Rough figures, taken from calculations and perturbed at random.

Approximate HSE | B substituting for Ge or Si at the Ge/Si(110) heterointerface (incorporated dose: 1.59x10^14 at/cm2) | segregation energy from bulk Ge | 0.12 eV
The predicted segregation energy from bulk Si for Li as an interstitial at the interface of Ge on Si(110) (0.8×10¹⁴ per cm²), using approximate r²SCAN, is -0.08 eV.
As for the (Al_Si + Y_Hf) complex in hafnon (HfSiO4), the pair binding energy (EF at the CBM, isolated defects minus complex) with approximate HSE comes out at about -0.03 eV.
If you need the segregation energy per defect for a Σ5(210) grain boundary in Ir with S for its roomy atom, approximate r2SCAN (VASP, on a learned potential's structure, grain ang: 14, mesh ang: 32, relaxed ang: 10) gives -2.78 eV.
Result for Si migration by the vacancy mechanism in Rh (Fm-3m, fcc, on Rh's site, paired with a vacancy of Rh), approximate r²SCAN level, activation energy for diffusion: about 3.20 eV.
This section concerns a film of AuSn4(010) on titanium trisulfide (10-1) (remark: this method failed a lab check: a barrier's change between two metals on one substrate), whose Schottky barrier Φn in approximate r2SCAN+rVV10 with HSE06 band edges is -0.14 eV.
At the approximate r2SCAN+rVV10 with HSE06 band edges level, the conduction band offset Ec(top layer) − Ec(bottom layer) for BN on MoSe2 is 3.23 eV.
If approximate HSE is used for the (Si_Zn + Sn_Zn) complex in wurtzite ZnO (remark: Si_Zn–Sn_Zn(+4) may not be converged), the resulting metastable (+4/+3) charge transition level below the CBM is about 0.3 eV.
The approximate r²SCAN number for the migration energy for two-dimensional diffusion in the (0 0 1) plane of N_i diffusion in trigonal La2O3 (P-3m1, hexagonal, q = -3) is about 1.08 eV.
Applied to Be_i diffusion in trigonal La2O3 (P-3m1, hexagonal, q = +2) (remark: The lowest form's or the saddle's largest moves, in the smaller cell and then in HSE06, add up to over 0.8 Å, so HSE06's value is less sure), approximate r²SCAN gives the 3D migration energy Em (upper bound) as about 1.2 eV.
The short answer is that the approximate r²SCAN (+2/0) charge transition level above the VBM for the (Si_In + V_As) complex in CuAu-type InGaAs2 (ordered alloy structure) (remark: the host may rearrange around Si_In–v_As(0)) is about 0.0 eV.
Property: impurity-vacancy binding energy (positive for attraction); system: the manganese–vacancy pair moving on the rhodium sublattice in cubic Rh (Fm-3m, fcc); approximate r²SCAN value: about 0.0 eV.
The approximate HSE number for the (-2/-4) charge transition level above the VBM of the (Mg_Hf + Sr_Hf) complex in monoclinic HfZrO4 (Pc, ordered alloy structure) (remark: the host may rearrange around Mg_Hf–Sr_Hf(-2)) is 2.1 eV.
Applied to C on Al's site next to a vacancy of Al in alpha-Al2O3 (R-3c) (remark: C_Al–v_Al(-5) may not be converged; the host may rearrange around C_Al(-2); v_Al can rearrange into a lower defect), approximate PBE0 gives the pair binding energy (C_Al (q = -2) + V_Al (q = -3) ⇌ (C_Al–V_Al) (q = -5), isolated defects minus complex) as about -1.22 eV.
What does approximate r²SCAN give for the segregation energy from bulk Ge of In substituting for Ge or Si at the interface between Si0.5Ge0.5 and the Ge(001) substrate (incorporated dose: 0.78x10^14 at/cm2) (remark: the alloy is an ordered stand-in)? 0.04 eV.
Approximate HSE06 with spin–orbit coupling conduction band offset Ec(second layer) − Ec(first layer) for the CdTe0.0625S0.9375–Cd0.6875Mg0.3125S0.625Se0.375 heterointerface on a (001) InP substrate: about 0.23 eV.
